| compound | symmetry | method | result |
|---|---|---|---|
| Al$_4$PdFe$_2$Co | R$\bar{3}$m, #166 | ML-r²SCAN | imaginary part of the relative permittivity at 633 nm 16.8 |
| Ag$_2$YLa | P4/mmm, #123 | ML-r²SCAN | lightness in the CIE L*a*b* color space 75.0 |
| Pd$_4$Ir$_3$Ni$_8$Ga$_3$Nd$_6$ | P$\bar{6}$m2, #187 | ML-r²SCAN | interband imaginary permittivity ε″ at 5 eV 7.40 |
| Pm-3m LaAlO3(110) on F-43m GaAs(110) | - | ML-r2SCAN+rVV10 with HSE06 band edges | conduction band discontinuity ΔE$_c$ (positive if higher in LaAlO$_3$) -0.20 eV |
| InZnF$_5$ | C2/c, #15 | ML-r2SCAN+U and HSE06 | highest longitudinal-optic (LO) polar mode frequency 634 cm-1 |
| La$_{24}$Se$_3$N$_8$O$_{21}$ | Im$\bar{3}$, #204 | ML-r²SCAN | Fröhlich polaron constant α of conduction electrons 2.42 |
| Fr$_2$Te$_2$ | Pbam, #55 | ML-r2SCAN+rVV10 and r2SCAN | Fröhlich polaron constant α of conduction electrons 2.57 |
| Au$_5$Mn$_2$ | C2/m, #12 | ML-r²SCAN | Poisson's ratio σ 0.375 |
| La$_5$Sb$_4$S | I4/m, #87 | ML-r2SCAN+rVV10 | cohesion energy 5.25 eV atom⁻¹ |
| Ni$_2$SiO$_4$ | Imma, #74 | ML-r2SCAN+U shifted to the HSE06 gap | theoretical maximum power conversion efficiency of a 0.5 μm thick solar cell from direct absorption 0.0 % |
| VP$_2$O$_4$ | P4$_2$/mbc, #135 | ML-r2SCAN+U | max. atomic moment 2.25 μB |
| BiPt$_3$ | I4/mcm, #140 | ML-r²SCAN | smallest intraband plasma frequency 2.51 eV |